Surrogate-model predictions

At the estimated r2SCAN+rVV10 level, P-6m2 NbN(10-12) on I4/mmm Bi2O2Se(103) (remark: this method failed a lab check: work of separation) shows a work of separation of 2.69 J/m². According to estimated r2SCAN+rVV10, Pt(111) on SiC(10−10) (4H structure) (remark: this method failed its lab check) has a work of separation of 3.83 J/m². According to estimated r2SCAN+rVV10, NdPt2(111) (Fd-3m) with a ZrNi3(0001) (P63/mmc) overlayer has a work of separation of 3.67 J/m². According to estimated r2SCAN+rVV10, RuAl2(001) (Fddd) with a WSe2(0001) (P63/mmc) overlayer has a work of separation of 0.53 J/m². At the estimated r2SCAN+rVV10 level, CsF(110) (Fm-3m) with a Zr(10-11) (P63/mmc) overlayer (remark: this method failed a lab check: work of separation) shows a work of separation of 1.24 J/m². According to estimated r2SCAN+rVV10, NbFeSb(110) (F-43m) with an YNi2(110) (Fd-3m) overlayer (remark: this method failed a lab check: work of separation) has a work of separation of 3.23 J/m². At the estimated r2SCAN+rVV10 level, Gd2BiO2(101) (I4/mmm) with a CoGa(110) (Pm-3m) overlayer shows a work of separation of 1.26 J/m². According to estimated r2SCAN+rVV10, SrO2(001) (I4/mmm) with a NaI(100) (Fm-3m) overlayer has a work of separation of 0.28 J/m². According to estimated r2SCAN+rVV10, P6/mmm YCu5(11-21) on Pa-3 RuTe2(100) (remark: this method failed a lab check: work of separation) has a work of separation of 2.27 J/m². At the estimated r2SCAN+rVV10 level, KLaO2(10-14) (R-3m) with a TaN(10-11) (P-62m) overlayer (remark: this method failed a lab check: work of separation) shows a work of separation of 1.2 J/m². At the estimated r2SCAN+rVV10 level, NbGa3(101) (I4/mmm) with a TiSi(001) (Pnma) overlayer shows a work of separation of 3.01 J/m². At the estimated r2SCAN+rVV10 level, Mo2GaC(0001) (P63/mmc) with a Ta2N(0001) (P-31m) overlayer shows a work of separation of 6.6 J/m². According to estimated r2SCAN+rVV10, Fm-3m AgBr(100) on P63/mmc Na3P(0001) has a work of separation of 1.14 J/m². According to estimated r2SCAN+rVV10, V(100) (Im-3m) with a Pb(100) (Fm-3m) overlayer has a work of separation of 2.16 J/m². At the estimated r2SCAN+rVV10 level, SrHCl(001) (P4/nmm) with a ScAlN2(110) (Pmc21) [wurtzite (10-10)] overlayer shows a work of separation of 0.45 J/m². At the estimated r2SCAN+rVV10 level, GaSb(110) (F-43m) with a CoPt(001) (P4/mmm) overlayer (remark: this method failed a lab check: work of separation) shows a work of separation of 2.73 J/m². According to estimated r2SCAN+rVV10, I4/mcm Fe2B(101) on Pnma PdGe(101) has a work of separation of 3.09 J/m². At the estimated r2SCAN+rVV10 level, V6Si5(011) (Ibam) with an Er(10-10) (P63/mmc) overlayer shows a work of separation of 3.19 J/m². According to estimated r2SCAN+rVV10, LaOF(100) (P4/nmm) with a Nb3S4(10-10) (P63/m) overlayer (remark: this method failed a lab check: work of separation) has a work of separation of 1.26 J/m². At the estimated r2SCAN+rVV10 level, MgNb2O6(100) (Pbcn) with a Ni2Ge(001) (Pnma) overlayer (remark: this method failed a lab check: work of separation) shows a work of separation of 1.41 J/m². According to estimated r2SCAN+rVV10, Al2TiO5(011) (Cmcm) with an As(0001) (R-3m) overlayer (remark: this method failed a lab check: work of separation) has a work of separation of 0.33 J/m². According to estimated r2SCAN+rVV10, Cr3Si(110) (Pm-3n) with a W(110) (Im-3m) overlayer has a work of separation of 6.47 J/m². At the estimated r2SCAN+rVV10 level, the interface between Cu3Au(111) and PbWO4(001) (remark: this method failed a lab check: a work of adhesion's change between two substrates) shows a work of separation of 0.74 J/m². According to estimated r2SCAN+rVV10, Zr3Te(110) (I-4) with a NbB2(10-11) (P6/mmm) overlayer has a work of separation of 4.01 J/m². At the estimated r2SCAN+rVV10 level, FeSe2(101) (Pnnm) with a MoTe2(0001) (P63/mmc) overlayer shows a work of separation of 0.4 J/m². According to estimated r2SCAN+rVV10, Mo(110) (Im-3m) with a PtSi(011) (Pnma) overlayer has a work of separation of 3.8 J/m². According to estimated r2SCAN+rVV10, Mo3Al2C(100) (P4132) with an AlB2(10-12) (P6/mmm) overlayer has a work of separation of 3.41 J/m². At the estimated r2SCAN+rVV10 level, Fm-3m HfC(100) on Pm-3m BaSnO3(100) (remark: this method failed a lab check: work of separation) shows a work of separation of 1.62 J/m². At the estimated r2SCAN+rVV10 level, AgScSe2(0001) (P-3m1) with a Ga2Te5(100) (I4/m) overlayer shows a work of separation of 0.65 J/m². According to estimated r2SCAN+rVV10, RuB2(001) (Pmmn) with an Al(111) (Fm-3m) overlayer has a work of separation of 4.29 J/m². According to estimated r2SCAN+rVV10, the interface between Zn(0001) and TiN(001) (remark: this method has passed no lab check, and failed one on pairs that react) has a work of separation of 1.12 J/m². At the estimated r2SCAN+rVV10 level, Hf2Si(211) (I4/mcm) with a Cs(110) (Im-3m) overlayer shows a work of separation of 0.74 J/m².